{"formula": "amorphous Al2O3–SiO2–ZrO2 (60 mol% Al2O3, 28.8 mol% SiO2, 11.2 mol% ZrO2)", "xc": "ML-r2SCAN+rVV10", "remark": "a learned potential made the glass", "energy of formation [eV atom⁻¹]": -3.19}
{"formula": "amorphous SiO2-HfO2 (molar ratio 91:9)", "xc": "ML-r2SCAN+rVV10", "remark": "a learned potential made the glass", "energy of formation [eV atom⁻¹]": -3.02}
{"formula": "amorphous Fe87Se7Cu6", "xc": "ML-r2SCAN meta-GGA", "remark": "a learned potential made the glass", "energy of formation [eV atom⁻¹]": 0.08}
{"formula": "amorphous B84Co16 at 2.198 g/cm³", "xc": "ML-r2SCAN+rVV10", "remark": "a learned potential made the glass", "energy of formation [eV atom⁻¹]": 0.17}
{"formula": "Ga76Si14C10 glass", "xc": "ML-r2SCAN meta-GGA", "remark": "a learned potential made the glass", "energy of formation [eV atom⁻¹]": 0.20}
{"formula": "amorphous Al2O3-MgO-TiO2 (molar ratio 68.1:20.2:11.8)", "xc": "ML-r2SCAN+rVV10", "remark": "a learned potential made the glass", "energy of formation [eV atom⁻¹]": -3.21}
{"formula": "amorphous Se60Te32Mg8", "xc": "ML-r2SCAN+rVV10", "remark": "a learned potential made the glass", "energy of formation [eV atom⁻¹]": -0.06}
{"formula": "Co68B23Mo9 glass", "xc": "ML-r2SCAN meta-GGA", "remark": "a learned potential made the glass", "energy of formation [eV atom⁻¹]": 0.05}
{"formula": "amorphous Si88La9B3 oxide", "xc": "ML-r2SCAN+rVV10", "remark": "a learned potential made the glass", "energy of formation [eV atom⁻¹]": -3.03}
{"formula": "amorphous SiO2–ZrO2–P2O5 (66.7 mol% SiO2, 24 mol% ZrO2, 9.3 mol% P2O5)", "xc": "ML-r2SCAN+rVV10", "remark": "a learned potential made the glass", "energy of formation [eV atom⁻¹]": -2.99}
{"formula": "amorphous MgO–HfO2–B2O3 (78.9 mol% MgO, 15.8 mol% HfO2, 5.3 mol% B2O3)", "xc": "ML-r2SCAN+rVV10", "remark": "a learned potential made the glass", "energy of formation [eV atom⁻¹]": -3.04}
{"formula": "amorphous SiO2-CaO-P2O5-Nb2O5 (molar ratio 80.4:13.8:3.2:2.6)", "xc": "ML-r2SCAN+rVV10", "remark": "a learned potential made the glass", "energy of formation [eV atom⁻¹]": -2.97}
{"formula": "amorphous Ge57Se43", "xc": "ML-r2SCAN+rVV10", "remark": "a learned potential made the glass", "energy of formation [eV atom⁻¹]": -0.06}
{"formula": "amorphous Si57Ti43 oxide", "xc": "ML-r2SCAN+rVV10", "remark": "a learned potential made the glass", "energy of formation [eV atom⁻¹]": -3.07}
{"formula": "amorphous Ge44Si29Mo27 oxide", "xc": "ML-r2SCAN+rVV10", "remark": "a learned potential made the glass", "energy of formation [eV atom⁻¹]": -2.23}
{"formula": "amorphous GeO2-MgO (molar ratio 91:9)", "xc": "ML-r2SCAN+rVV10", "remark": "a learned potential made the glass", "energy of formation [eV atom⁻¹]": -1.79}